Predictions of a model fitted to DFT (not calculations):

## Ti4P2O13 in C2/c
ML-r²SCANh results
remark: without LO-TO splitting
highest phonon wavenumber at q = 0 (without LO–TO splitting): 1145 1/cm

## ScCl3 (scandium(III) chloride) in R-3
ML-r²SCAN+rVV10 results
remark: without LO-TO splitting
highest phonon wavenumber at q = 0 (without LO–TO splitting): 359 1/cm

## CaTbV2AsO10 in Cc
ML-r2SCAN results
remark: without LO-TO splitting
highest phonon wavenumber at q = 0 (without LO–TO splitting): 958 1/cm

## ErAgTe2 in P3m1
ML-r²SCAN+rVV10 results
remark: without LO-TO splitting
highest phonon wavenumber at q = 0 (without LO–TO splitting): 157 1/cm

## Rb2AgPuF8 in Immm
ML-r2SCAN results
remark: without LO-TO splitting
highest phonon wavenumber at q = 0 (without LO–TO splitting): 522 1/cm

## Li2SO4·H2O in P21
ML-r2SCAN results
remark: without LO-TO splitting
highest phonon wavenumber at q = 0 (without LO–TO splitting): 3700 1/cm

## K4SnSe4 in P-421c
ML-r²SCAN+rVV10 results
remark: without LO-TO splitting
highest phonon wavenumber at q = 0 (without LO–TO splitting): 230 1/cm

## LiTlCo2F8 in Cmmm
ML-r²SCAN+U results
remark: without LO-TO splitting
highest phonon wavenumber at q = 0 (without LO–TO splitting): 527 1/cm

## KMgBi in P4/nmm
ML-r²SCAN+rVV10 results
remark: without LO-TO splitting
highest phonon wavenumber at q = 0 (without LO–TO splitting): 248 1/cm

## Zn16GaSn8Ge12Rh3 in P4/mmm
ML-r2SCAN results
remark: without LO-TO splitting
highest phonon wavenumber at q = 0 (without LO–TO splitting): 238 1/cm

## Cu2GeTeS2 in Imm2
ML-r²SCAN+rVV10 results
remark: without LO-TO splitting
highest phonon wavenumber at q = 0 (without LO–TO splitting): 374 1/cm

## Ti4Si2Se9O3 in P4_2/mnm
ML-r²SCAN+U results
remark: without LO-TO splitting
highest phonon wavenumber at q = 0 (without LO–TO splitting): 845 1/cm